Surrogate-model predictions

CdZnTe2(112) [zincblende (110)]/Na3OCl(110) junction | surrogate r2SCAN+rVV10 | work of interfacial separation: 0.89 J/m²
P63/mmc Ta3AlC2(0001) on Pm-3n Cr3Si(111) | surrogate r2SCAN+rVV10 | work of interfacial separation: 5.7 J/m²
AuZn(111)/antimony trisulfide (100) junction | surrogate r2SCAN+rVV10 (remark: this method failed a lab check: work of separation) | work of interfacial separation: 0.59 J/m²
MgSe2(100)/Sr4As2O(101) junction | surrogate r2SCAN+rVV10 | work of interfacial separation: 0.86 J/m²
ruthenium aluminide (110)/molybdenum mononitride (10-10) junction | surrogate r2SCAN+rVV10 | work of interfacial separation: 3.98 J/m²
thulium(10-10)/lanthanum oxysulfide (0001) junction | surrogate r2SCAN+rVV10 (remark: this method failed a lab check: work of separation) | work of interfacial separation: 1.68 J/m²
P63/mmc Na3As(0001) on R-3m YOF(0001) | surrogate r2SCAN+rVV10 | work of interfacial separation: 0.33 J/m²
R-3m Y2C(0001) on P21/c MoO2(10-1) | surrogate r2SCAN+rVV10 | work of interfacial separation: 3.08 J/m²